In place of calculations or measurements, all entries below give a machine-learned model's estimate of what the named method would yield. Some random noise has been added.

The estimated HSE06 prediction for the binding energy (positive if they attract) (between neutral defects) of the V_Si–Ca_Si pair in zircon-type ZrSiO4 is 1.6 eV.
We consider a single B atom replacing Si at the junction of NbIr and SiGe(001) (remark: an idealized interface), for which the estimated r2SCAN segregation energy (minimum dopant energy over interface sites minus its energy within the semiconductor) is -0.6 eV.
Q: What is the estimated HSE06 total cluster binding energy for a vacancy with one P and one Zn on neighbouring lattice sites in diamond-cubic Ge (Fd-3m) (remark: all defects neutral)? A: about 2.3 eV.
Evaluating the segregation energy (final minus initial energy as the dopant leaves the semiconductor interior for the best interface site) for Cr at an interstitial site at the junction of Ga (α-gallium) and Si(111) (remark: an idealized interface) with estimated r2SCAN gives -1.74 eV.
The estimated HSE06 result for the binding energy (positive if they attract) (between neutral defects) of the zinc-aluminum pair (ZnIn–AlIn) in cubic In2O3 is about 0.3 eV.
